1. Co₆Fe₂P₆Rh (space group Pbcn), (1 1 0) facet: ML-BEEF-vdW, on RPBE's structures adsorption energy of S by BEEF-vdW -1.3 eV
2. Ca2CoTe (space group R3m), (01-15) surface: ML-RPBE adsorption energy of C by RPBE 2.8 eV
3. As₂Ir₈Sb (space group C2/m), (5 1 -1) facet: an ML model of the study of adsorption in HSE06+D4 (starting from r2SCAN's structures) adsorption energy of H by HSE06+D4 -0.9 eV
4. CdGa₇ (space group Fm-3m), (1 1 0) facet: ML-RPBE adsorption energy of H by RPBE 0.4 eV
5. O₅V₂ (space group C2/c), (3 1 0) facet: ML-r2SCAN meta-GGA adsorption energy of NH3 by r2SCAN -1.2 eV
6. Al₄Co₅Mn (space group P4/mmm), (1 0 1) facet: ML-RPBE adsorption energy of H by RPBE -0.6 eV
7. Co2Si3O8 (space group C2/c), (110) surface: an ML model of the study of adsorption in HSE06 (starting from r2SCAN's structures) adsorption energy of H2O by HSE06 -0.9 eV
8. Ag₂Co₄O₁₀U (space group P2₁/m), (1 0 0) facet: an ML model of the study of adsorption in HSE06 (starting from r2SCAN's structures) adsorption energy of H by HSE06 -1.1 eV
9. CaIn2 (space group P63/mmc), (0001) surface: ML-r2SCAN meta-GGA adsorption energy of CO by r2SCAN -0.9 eV
10. Co₃Sb₄Ta₃ (space group I-43d), (1 1 0) facet: an ML model of the study of adsorption in HSE06 (starting from r2SCAN+rVV10's structures) adsorption energy of O by HSE06 -1.7 eV
11. FeNb₆Ru₅ (space group C2/m), (0 0 1) facet: ML-RPBE adsorption energy of N by RPBE -1.6 eV
12. Ca₂Mg₅Pt₄ (space group I4/mmm), (0 0 1) facet: ML-r2SCAN meta-GGA adsorption energy of CO by r2SCAN -0.9 eV
13. LaV2RhO4Br2 (space group Cccm), (010) surface: ML-RPBE adsorption energy of H by RPBE 0.4 eV
14. RuMoAs (space group P-3), (0001) surface: ML-RPBE adsorption energy of OH by RPBE -0.3 eV
15. Pd6PtAu2 (space group P3m1), (0001) surface: ML-RPBE adsorption energy of CO by RPBE -0.9 eV
16. NaPd2Se3 (space group P-3m1), (0001) surface: an ML model of the study of adsorption in HSE06 (starting from r2SCAN+rVV10's structures) adsorption energy of H by HSE06 0.6 eV